Machine-learning estimates, not calculations

Formula & System & Functional & Remark & (+2/+1) double donor level below the conduction band [eV] \\
\hline
θ-aluminium oxide & yttrium-carbon pair (YAl–CO) & surrogate hybrid DFT (HSE06) & shallow levels aren't counted & 4.14 \\